{"formula": "Zn3SeS2", "sg": "Cc", "case": "S-site vacancy, growth conditions giving the lowest defect formation energy", "xc": "ML-r2SCAN with HSE06 band edges", "remark": "further charges may be stable", "midgap formation energy [eV]": 2.07}
{"formula": "ZrSn2O6", "sg": "P-31m", "case": "Sc interstitial", "xc": "an ML model of the study of a defect (r2SCAN, against HSE06's band edges)", "remark": "further charges may be stable", "formation energy of the defect with the Fermi level at mid-gap, under growth conditions that favour it [eV]": 0.07}
{"formula": "Ga4BaO7", "sg": "Pmn21", "case": "antisite Ga on the Ba sublattice, growth conditions giving the lowest defect formation energy", "xc": "ML-r2SCAN with HSE06 band edges", "remark": "further charges may be stable", "midgap formation energy [eV]": 1.77}
{"formula": "Mg3BN3", "sg": "P4/mmm", "case": "S dopant on a N site", "xc": "an ML model of the study of a defect (r2SCAN, against HSE06's band edges, with one trapped carrier's self-interaction removed)", "remark": "further charges may be stable", "formation energy of the defect with the Fermi level at mid-gap, under growth conditions that favour it [eV]": 0.79}
{"formula": "BaTiO3", "sg": "Amm2", "case": "interstitial Cu", "xc": "an ML model of the study of a defect (r2SCAN, against HSE06's band edges)", "remark": "further charges may be stable", "formation energy of the defect with the Fermi level at mid-gap, under growth conditions that favour it [eV]": 3.00}
{"formula": "ScAsO4", "sg": "I41/amd", "case": "As vacancy, in the growth that favours it most", "xc": "ML-r2SCAN with HSE06 band edges", "remark": "further charges may be stable", "midgap formation energy [eV]": 6.35}
{"formula": "BaCaSi", "sg": "Pnma", "case": "H interstitial", "xc": "an ML model of the study of a defect (r2SCAN, against HSE06's band edges)", "remark": "further charges may be stable", "formation energy of the defect with the Fermi level at mid-gap, under growth conditions that favour it [eV]": 0.41}
{"formula": "Mg2CdSe3", "sg": "Cc", "case": "antisite Se on the Cd sublattice, growth conditions giving the lowest defect formation energy", "xc": "ML-r2SCAN with HSE06 band edges", "remark": "further charges may be stable", "midgap formation energy [eV]": 1.79}
{"formula": "ScPO4", "sg": "I41/amd", "case": "H interstitial", "xc": "an ML model of the study of a defect (r2SCAN, against HSE06's band edges)", "remark": "further charges may be stable", "formation energy of the defect with the Fermi level at mid-gap, under growth conditions that favour it [eV]": 1.67}
{"formula": "Pb2Zr3S8", "sg": "C2/m", "case": "antisite S on the Pb sublattice, growth conditions giving the lowest defect formation energy", "xc": "ML-r2SCAN+rVV10 with HSE06 band edges", "remark": "further charges may be stable", "midgap formation energy [eV]": 1.33}
{"formula": "SrSnO3", "sg": "I4/mcm", "case": "Li interstitial, growth conditions giving the lowest defect formation energy", "xc": "ML-r2SCAN with HSE06 band edges", "remark": "further charges may be stable", "midgap formation energy [eV]": 0.35}
{"formula": "Ba2BiTlS5", "sg": "Cmc21", "case": "Tl on Bi's site, in the growth that favours it most", "xc": "ML-r2SCAN+rVV10 with HSE06 band edges", "remark": "further charges may be stable", "midgap formation energy [eV]": 0.31}